Estimates from a network trained on simulations (not simulated directly):

Calculations on CaHf2Nb2SnO9 [P1] with ML-r²SCAN+U and HSE06 yield a reflectance R (hν < E_g) of 0.164.

With ML-r²SCAN+rVV10, we obtain for RbHg2Br5 [P21/m] a Debye temperature of 113 K.

Calculations on ordered Lu3Sc3SiSe1.5S3.5 [C2/m] with ML-r2SCAN yield a lowest plasmon energy of 18.8 eV.

Calculations on BaIn2Te4 [I-4] with ML-r²SCAN+rVV10 and r²SCAN yield a wavenumber of the most intense infrared band of 142 cm^-1.

With ML-r²SCAN+U+rVV10, we obtain for CoKCs2Br6 [Immm] a centroid of the phonon DOS of 91 cm^-1.

With ML-r2SCAN, we obtain for HfCa2S4 [Cmmm] (300 K) a κ_L along c of 8.8 W/(m K).

With ML-r2SCAN, we obtain for the ScCu3Pa (111) surface [Pm-3m] a mean of the two principal surface stresses (tension positive) of 1.52 N/m.

Calculations on Ca2Bi [I4/mmm] with ML-r²SCAN+rVV10 yield a K of 35 GPa.